Neural-network predictions for known or invented materials (not calculations)

[ML-HSE06+D3] AgBS2 [I-42d]: net magnetic moment = 0.00 μB per atom
[ML-r²SCAN] KNaSrTaO4F [P21/c]: net magnetic moment = 0.00 μB per atom
[ML-r²SCAN] CsNpMoO6 [Imma]: net magnetic moment = 0.10 μB per atom
[ML-r2SCAN+rVV10] CuGa31Bi16P16 [R3m]: net magnetic moment = 0.00 μB per atom